# Properties predicted by machine learning

| crystal | symmetry | system | method | energy to exchange two nearby atoms [eV] |
|---|---|---|---|---|
| Au2ZrSn | P63/mmc | Au–Sn antisite pair, charge: 0 | ML-r2SCAN | 1.24 |
| Cs4PbCl6 | R-3c | Cs and Pb on each other's sites, charge: 0 | ML-r2SCAN+rVV10 | 0.95 |